ML-r²SCAN+rVV10 predicts that I41/a SrZnF4(101) on Pmn21 Cu3AsS4(110) (remark: this method failed a lab check) has a work of separation of 0.60 J/m².
ML-r²SCAN+rVV10 with HSE06 band edges predicts that CaGe2O5(010) on top of WO3(001) has a valence offset (film less substrate) of 0.10 eV.
ML-r²SCAN+rVV10 gives the W_Zr–Zr_W double antisite in ZrW2O8 (Pmna, No. 53) (charge: 0) an energy to exchange two nearby atoms of 2.96 eV.
ML-HSE06 gives the (010) surface of InCrO4 (Cmmm) (from the bulk band edges) an ionization potential of 7.52 eV.
an ML model of the study of a defect (r²SCAN+rVV10, against HSE06's band edges) gives Al_i in SrCaMgP2 (Cmc2_1, No. 36) (remark: further charges may be stable) a defect's formation energy in mid-gap, under the growth that favours it of 1.77 eV.
ML-r2SCAN gives FeNi4Al2 (C2/m, No. 12) a plasma frequency of 4.49 eV.
ML-r²SCAN+rVV10 with HSE06 band edges gives Sb_Cs in Cs8RbTlIn2Sb8 (Pnma, No. 62) (remark: further charges may be stable) a transition level above valence band (+1/0) of 0.30 eV.
ML-r2SCAN predicts that the VSr (0 0 1) surface (P4/nmm, No. 129) has an adsorption energy of F by r2SCAN of -2.98 eV.